Estimated by a model fitted to DFT

| compound | space group | case | theory | result |
|---|---|---|---|---|
| β-Si3N4 | P63/m | Sn on Si's site next to a vacancy of N | surrogate HSE | binding energy (positive if they attract) (Sn_Si(0) + v_N(-1) → Sn_Si–v_N(-1)) 2.24 eV |
| rhombohedral AlLaO3 | R-3c | V_O–K_i pair | surrogate HSE | binding energy (positive if they attract) (v_O(+2) + K_i(+1) → v_O–K_i(+3)) 0 eV |
| ZnTe | F-43m | In on Zn's site next to Ti on Zn's site | ML-estimated HSE | binding energy (positive if they attract) (In_Zn(+1) + Ti_Zn(0) → In_Zn–Ti_Zn(+1)) 0.14 eV |
| diamond cubic Si | Fd-3m | interstitial Ni next to interstitial O | ML-predicted HSE | binding energy (positive if they attract) (between neutral defects) 0.36 eV |